None of the values below was calculated or measured; each is a machine-learned estimate of what the named method would yield. Some random noise has been added.

In ML-estimated DFT-r2SCAN, the minimum segregation energy (interface minus semiconductor interior, at the most favourable site) associated with sulfur at an interstitial site at an interface site in the GdSi/SiGe(110) stack (remark: an idealized interface) is about -6.89 eV.
The value we adopt for the ML-estimated DFT-HSE06 complex binding energy (neutral defects, > 0 is attractive) of a substitutional Ni impurity at the Cu site adjacent to the Ru interstitial (Ni_Cu–Ru_i) in cuprite Cu2O is about 1.1 eV.
[ML-estimated DFT-r2SCAN] The relaxed work of separation (impurity left on the energetically preferred surface) for the Pt(001)/rutile-type RuO₂(110) junction incorporating 9.2e14 atoms/cm² of manganese (remark: not checked against measurements) is about 3.2 J m⁻².
Based on ML-estimated DFT-r2SCAN, the segregation energy (negative when the best interface site is more stable than a site inside the semiconductor) for the Na/Si(110) heterointerface hosting arsenic at a site normally held by Si (remark: an idealized interface) is estimated at -1.8 eV.
In the ML-estimated DFT-r2SCAN description of an extra niobium atom between lattice sites at the interface of Si(110) with an overlayer of PdSi (remark: an idealized interface), the segregation energy (final minus initial energy as the dopant leaves the semiconductor interior for the best interface site) is about -1.5 eV.
ML-estimated DFT-r2SCAN segregation energy (dopant energy at the best interface site minus that inside the semiconductor) for an extra fluorine atom between lattice sites located at the Si(111)/ReSi (relaxed from COD 4124670) boundary (remark: an idealized interface): about -1.5 eV.
The value we adopt for the ML-estimated DFT-r2SCAN solute segregation energy (energy with the dopant at its preferred interface site less that with it in the semiconductor) of one lithium atom in an interstitial position placed at the LaZn-on-SiGe(110) interface (remark: an idealized interface) is -0.9 eV.
